Calculated results with some random noise added

* zinc monoxide, F on the O site next to Al on the Zn site: approximate HSE06 Eb for (Al_Zn–F_O)⁺² from Al_Zn⁺¹ + F_O⁺¹ (isolated defects minus complex) -0.86 eV